Properties predicted by machine learning for possibly hypothetical materials (not calculations)

ML-r2SCAN+U and HSE06 predicts that O6 Si2 Ta1 W1 (space group R3) has a longitudinal piezoelectric e constant maximised over direction of 0.56 C m⁻². ML-r2SCAN predicts that Co9 Cr1 Nb2 Pd1 Tc1 (space group Cm) has an electronic DOS at the Fermi energy of 0.82 per eV per atom.